Surrogate-model predictions

Within ML-predicted r2SCAN+rVV10, orthorhombic Ti₃B₄(001) on a cubic Lu₂Ti₂O₇(100) substrate (remark: this method failed a lab check: work of separation) is found to have a work of separation of 1.71 J/m².
hexagonal LaGa₂(0001) on an orthorhombic Bi₂O₂S(110) substrate was studied in ML-predicted r2SCAN+rVV10 (remark: this method failed a lab check: work of separation), where its work of separation equals 2.76 J/m².